Within ML-r2SCAN, CsNa₃LiCa₂Lu₉O₁₈ (Cm, no. 8) is found to have a universal anisotropy index of 0.60.
Within ML-r2SCAN, Sc4CrCo3As5 (C2/m) is found to have a universal anisotropy index of 0.180.
Ba₃OF₅ (Pmn2₁, no. 31) was studied in ML-r2SCAN+U, where its universal anisotropy index equals 0.34.
CuKTeO6 (P42nm) was studied in ML-r2SCAN, where its universal anisotropy index equals 1.61.